Q: What does ML-r²SCAN give for TiVWMo in F-43m?
A: The estimated VBM–CBM gap is 0.00 eV.

Q: What does ML-r²SCAN+rVV10 with HSE06 band edges give for a cubic La2Hf2O7(110)/half-Heusler ZrCoBi(110) stack?
A: The hole barrier from La2Hf2O7 into ZrCoBi is -3.35 eV.